Surrogate-model predictions

We ran ML-estimated r2SCAN+rVV10 on I-42m Cu2ZnGeSe4(001) on Pnma LaScO3(001) and found that its work of interfacial separation is 0.78 J m-2.
When Fm-3m Li2S(110) on Fm-3m Ba2MgWO6(100) is calculated with ML-estimated r2SCAN+rVV10, the work of interfacial separation is 0.85 J m-2.
When Mg3Sb2 (0001) with a Si (111) overlayer is calculated with ML-estimated r2SCAN+rVV10, the work of interfacial separation is 1.52 J m-2.
We ran ML-estimated r2SCAN+rVV10 on FePt (001) with a Gd2BiO2 (101) overlayer and found that its work of interfacial separation is 2.44 J m-2.
When Sr2Si (001) with a V3B2 (110) overlayer is calculated with ML-estimated r2SCAN+rVV10 (remark: this method failed a lab check: work of separation), the work of interfacial separation is 2.45 J m-2.
We ran ML-estimated r2SCAN+rVV10 on NbP (101) with a NbSe2 (0001) overlayer and found that its work of interfacial separation is 1.14 J m-2.
When Zr3GeO8 (101) with a Pd3Sn (111) overlayer is calculated with ML-estimated r2SCAN+rVV10 (remark: this method failed a lab check: work of separation), the work of interfacial separation is 1.24 J m-2.
When FePt (100) with a Ba2Nb5O9 (001) overlayer is calculated with ML-estimated r2SCAN+rVV10, the work of interfacial separation is 2.06 J m-2.
We ran ML-estimated r2SCAN+rVV10 on Pm-3m YAg(100) on Fm-3m DyH2(110) and found that its work of interfacial separation is 1.71 J m-2.
We ran ML-estimated r2SCAN+rVV10 on CdGeAs2 (100) with a Co2Al9 (011) overlayer (remark: this method failed a lab check: work of separation) and found that its work of interfacial separation is 1.67 J m-2.
When Ta(110) on SrSnO3(001) (orthorhombic perovskite structure) is calculated with ML-estimated r2SCAN+rVV10 (remark: this method failed a lab check: a work of adhesion's change between two substrates), the work of separation (WoS) is 4.07 J m-2.
We ran ML-estimated r2SCAN+rVV10 on FeRh (111) with a Na (110) overlayer and found that its work of interfacial separation is 1.6 J m-2.
When P63/mmc Sm(0001) on Fm-3m YB12(111) is calculated with ML-estimated r2SCAN+rVV10, the work of interfacial separation is 4.38 J m-2.
When ZrCoBi (110) with a Pb (111) overlayer is calculated with ML-estimated r2SCAN+rVV10 (remark: this method failed a lab check: work of separation), the work of interfacial separation is 1.53 J m-2.
We ran ML-estimated r2SCAN+rVV10 on P6/mmm SrAg5(0001) on Fm-3m Li2Se(111) (remark: this method failed a lab check: work of separation) and found that its work of interfacial separation is 0.54 J m-2.
We ran ML-estimated r2SCAN+rVV10 on P63mc GaN(0001)B on Pmc21 AlInN2(010) [wurtzite (10-10)] and found that its work of interfacial separation is 2.94 J m-2.
When FeB-type HfSi (210) with a Ce (001) overlayer is calculated with ML-estimated r2SCAN+rVV10 (remark: this method has passed no lab check, and failed one on pairs that react), the work of separation (WoS) is 2.46 J m-2.
We ran ML-estimated r2SCAN+rVV10 on K2SO4 (001) with a Re (0001) overlayer (remark: this method failed a lab check: work of separation) and found that its work of interfacial separation is 0.51 J m-2.
We ran ML-estimated r2SCAN+rVV10 on HfSi2 (021) with a TiGe2 (111) overlayer and found that its work of interfacial separation is 1.93 J m-2.
We ran ML-estimated r2SCAN+rVV10 on PdHg (110) with a ZrMo2 (110) overlayer and found that its work of interfacial separation is 3.3 J m-2.
We ran ML-estimated r2SCAN+rVV10 on TiSi (001) with a Pd4Se (100) overlayer and found that its work of interfacial separation is 4 J m-2.
When Pm-3m CoGa(110) on Pm-3m KZnF3(100) is calculated with ML-estimated r2SCAN+rVV10 (remark: this method failed a lab check: work of separation), the work of interfacial separation is 0.87 J m-2.
When TiGe2 (010) with a ThSe (100) overlayer is calculated with ML-estimated r2SCAN+rVV10, the work of interfacial separation is 1.51 J m-2.
When InF3 (10-14) with a TiSi (110) overlayer is calculated with ML-estimated r2SCAN+rVV10 (remark: this method failed a lab check: work of separation), the work of interfacial separation is 1.95 J m-2.